Estimates, from a fitted model

For each compound: ML-estimated electrical resistivity [μΩ cm]; ML-estimated thermal conductivity [W/(m K)]; ML-estimated shear modulus [GPa]; ML-estimated highest Raman-active frequency [cm-1]
Lu$_2$Ge$_5$Ni$_3$: 54 15.7 52 270
Ti$_5$HfC$_6$ (C2/m): 34.1 33.6 187 700
Ta$_2$Ge$_3$: 102 10.3 103 270
Al$_6$TiCr$_2$: 67 9.7 80 390
NaVGe2C6: 65 14.9 48.1 1500
HfC$_2$: 60 28.1 127 1100
Rh$_2$V$_4$O (Fd$\bar{3}$m): 273 5.6 83 460
LaN$_{0.846}$Ni$_{0.094}$: 138 4.90 47.5 450
BaNi2Al9: 19.1 41.4 50.0 380
Ba$_2$Cl: 68 8.9 8.5 130
Co$_2$GeB$_2$: 39.2 24.6 111 690
GdAl$_{0.28}$Si$_{1.72}$ (I4$_1$/amd): 67 13.1 53 430
Ru$_2$CsSb$_2$: 126 7.6 21.5 270
PdGa$_2$: 14.8 54 26.5 200
Sn$_{13}$Rh$_4$Ba$_3$: 116 7.0 31.6 190
V$_2$GeC$_{0.4}$Si$_{0.6}$: 59 16.5 94 600
YbCo$_{1.25}$Sb$_{0.75}$: 93 6.2 41.8 230
La$_3$Ta$_{0.12}$Pt$_{3.88}$: 137 2.95 26.2 180
HfNiCd: 69 13.6 49.8 230
Nb$_2$P$_{0.17}$As$_{0.83}$C: 44.4 26.5 127 620
AuFe2As2: 173 4.80 43.5 300
Y2Cu (I4/mcm): 87 8.3 16.7 160
Ti$_3$Co$_2$: 43.3 24.4 67 310
Mo$_{15}$Rb$_2$Se$_{19}$: 354 1.43 19.4 320
YbBe: 33.0 28.8 28.6 370
Fe$_5$Ge$_3$P: 210 4.58 64 400
GdC$_{10}$: 42.2 36.3 112 1700
TbGeAg$_2$: 42.6 18.4 36.7 180
MoHo: 39.5 22.7 33.0 200
O$_2$PtRh: 8.1 114 75 700
SbCu: 21.5 36.8 27.4 190
Fe$_{2.94}$Co$_{0.06}$Ge (Pm$\bar{3}$m): 63 15.9 63 290